# Predictions of a model fitted to DFT for real and hypothetical materials

We ran ML-HSE06 + spin-orbit coupling on the GaSb–Al₀.₅Ga₀.₅As₀.₃₁₂₅Sb₀.₆₈₇₅ heterointerface on a (001) InAs substrate and found that its predicted first layer's gap is 0.60 eV.

We ran ML-HSE06 + spin-orbit coupling on the Zn₀.₅₆₂₅Cd₀.₄₃₇₅Se–InSb heterointerface on a (110) InP substrate and found that its predicted first layer's gap is 1.74 eV.

When AlP/In0.4375Ga0.5625P on GaAs(110) is calculated with ML-HSE06 + spin-orbit coupling, the predicted first layer's gap is 2.01 eV.

When the Si₀.₉₀₆₂₅Sn₀.₀₉₃₇₅–In₀.₂₅Ga₀.₇₅As heterointerface on a (001) InP substrate is calculated with ML-HSE06 + spin-orbit coupling, the predicted first layer's gap is 0.412 eV.

We ran ML-HSE06 + spin-orbit coupling on the InAs–In₀.₂₅Al₀.₇₅As₀.₁₈₇₅Sb₀.₈₁₂₅ heterointerface on a (001) GaSb substrate and found that its predicted first layer's gap is 0.262 eV.

When the Al₀.₀₆₂₅Ga₀.₉₃₇₅As–In₀.₅₆₂₅Ga₀.₄₃₇₅P heterointerface on a (001) AlAs₀.₈₇₅Sb₀.₁₂₅ substrate is calculated with ML-HSE06 + spin-orbit coupling, the predicted first layer's gap is 1.18 eV.

We ran ML-HSE06 + spin-orbit coupling on the In₀.₅Al₀.₀₆₂₅Ga₀.₄₃₇₅As–GaSb heterointerface on a (001) GaSb substrate and found that its predicted first layer's gap is 0.311 eV.

We ran ML-HSE06 + spin-orbit coupling on the ZnS₀.₁₈₇₅Te₀.₈₁₂₅–MgTe heterointerface on a (001) GaAs substrate and found that its predicted first layer's gap is 1.76 eV.

When In0.125Al0.8125Ga0.0625As0.875Sb0.125/In0.25Al0.75As on InP(001) is calculated with ML-HSE06 + spin-orbit coupling, the predicted first layer's gap is 1.63 eV.

When the AlP–GaAs₀.₅P₀.₅ heterointerface on a (001) AlAs₀.₉₃₇₅P₀.₀₆₂₅ substrate is calculated with ML-HSE06 + spin-orbit coupling, the predicted first layer's gap is 1.88 eV.

We ran ML-HSE06 + spin-orbit coupling on the Ge–CdS heterointerface on a (001) Al₀.₃₇₅Ga₀.₆₂₅As substrate and found that its predicted first layer's gap is 0.71 eV.

When the Al₀.₂₅Ga₀.₇₅As₀.₈₁₂₅P₀.₁₈₇₅–GaSb heterointerface on a (001) AlP substrate is calculated with ML-HSE06 + spin-orbit coupling, the predicted first layer's gap is 1.79 eV.

We ran ML-HSE06 + spin-orbit coupling on the InAs₀.₁₂₅P₀.₈₇₅–Al₀.₀₆₂₅Ga₀.₉₃₇₅As₀.₅₆₂₅Sb₀.₄₃₇₅ heterointerface on a (001) GaAs substrate and found that its predicted first layer's gap is 1.26 eV.

When the Zn₀.₄₃₇₅Cd₀.₃₇₅Mg₀.₁₈₇₅S₀.₁₈₇₅Te₀.₈₁₂₅–Zn₀.₁₈₇₅Mg₀.₈₁₂₅Se₀.₅Te₀.₅ heterointerface on a (001) CdSe substrate is calculated with ML-HSE06 + spin-orbit coupling, the predicted first layer's gap is 1.66 eV.

When GaAs0.9375P0.0625/AlAs on InAs0.125P0.875(001) is calculated with ML-HSE06 + spin-orbit coupling, the predicted first layer's gap is 0.61 eV.

We ran ML-HSE06 + spin-orbit coupling on the Si₀.₉₆₈₇₅Sn₀.₀₃₁₂₅–Al₀.₃₁₂₅Ga₀.₆₈₇₅As₀.₄₃₇₅P₀.₅₆₂₅ heterointerface on a (001) Si substrate and found that its predicted first layer's gap is 1.02 eV.